Neural-network predictions for real and hypothetical materials (not simulated directly)

* NdTi<sub>3</sub>N<sub>4</sub> (100) (Pm-3m): ML-r2SCAN DFT-r2SCAN adsorption energy of atomic oxygen -1.4 eV
* CrGe<sub>2</sub> (11-21) (P6<sub>2</sub>22): ML-r2SCAN DFT-r2SCAN adsorption energy of atomic hydrogen -0.1 eV
* CaAl<sub>2</sub>O<sub>4</sub> (0001) (P6<sub>3</sub>22): an ML model of the study of adsorption in HSE06 (starting from r²SCAN's structures) hybrid-DFT (HSE06) adsorption energy for *F -0.1 eV
* LaY<sub>2</sub>Ga (001) (P4/mmm): an ML model of the study of adsorption in HSE06 (starting from r²SCAN's structures) hybrid-DFT (HSE06) adsorption energy for *F -2.9 eV
* BeNi (P4/mmm), (001) surface: ML-RPBE RPBE ΔE<sub>ads</sub>(*H) -0.4 eV
* Ag<sub>2</sub>InAlO<sub>4</sub> (10-10) (P-3m1): ML-RPBE RPBE ΔE<sub>ads</sub>(*N) 3.2 eV
* ScNiIr3 (Cmcm), (010) surface: an ML model of the study of adsorption in HSE06+D4 (starting from r²SCAN's structures) H adsorption energy (HSE06+D4) -0.9 eV
* DyPd₄P₃ (P4/mmm), (102)-oriented surface: ML-r2SCAN DFT-r2SCAN adsorption energy of atomic hydrogen 0.0 eV
* La<sub>2</sub>ZrO<sub>5</sub> (001) (Pnma): an ML model of the study of adsorption in HSE06+D4 (starting from r²SCAN's structures) F adsorption energy (HSE06+D4) 0.8 eV
* ZrYSb2 (R-3m), (10-14) surface: an ML model of the study of adsorption in HSE06 (starting from r²SCAN's structures) hybrid-DFT (HSE06) adsorption energy for *H 0.3 eV
* AgIr (0001) (R-3m): ML-RPBE RPBE ΔE<sub>ads</sub>(*S) -0.2 eV
* BaTi6O12 (I4/m), (110) surface: ML-RPBE OOH adsorption energy (RPBE) 2.8 eV
* Sr<sub>2</sub>Pd<sub>4</sub>P<sub>3</sub> (021) (Cmce): an ML model of the study of adsorption in HSE06 (starting from r²SCAN's structures) hybrid-DFT (HSE06) adsorption energy for *S -1.5 eV
* Ca<sub>2</sub>Co<sub>2</sub>Br (010) (C2): an ML model of the study of adsorption in HSE06 (starting from r²SCAN's structures) hybrid-DFT (HSE06) adsorption energy for *H -0.6 eV
* Rb<sub>2</sub>YBiSe<sub>4</sub> (111) (P2/m): ML-RPBE CO adsorption energy (RPBE) -0.3 eV
* PrCo5Al2 (I4/mmm), (001) surface: ML-r2SCAN DFT-r2SCAN adsorption energy of atomic carbon 1.7 eV